CaCuBe14O16 (P4/mmm) by ML-r²SCAN shifted to the HSE06 gap -> long-wavelength Δn 0.038
CsGeF2 (P1) by ML-r²SCAN shifted to the HSE06 gap -> long-wavelength Δn 0.33